* Sr3EuSc2Ni2 [P-31m, trigonal]: ML-r2SCAN meta-GGA predicted energy band gap 0.00 eV
* monolayer PtTe2 on In(101): ML-r2SCAN+rVV10 with HSE06 band edges (remark: this method failed a lab check) Ec − EF at the interface 0.60 eV
* RbRu4O8 [I4/m, tetragonal]: ML-r2SCAN meta-GGA predicted energy band gap 0.00 eV
* C2/m BaBiO3(010) on P-3m1 HfTe2(0001): ML-r2SCAN+rVV10 (remark: this method failed a lab check) W_sep 0.35 J m⁻²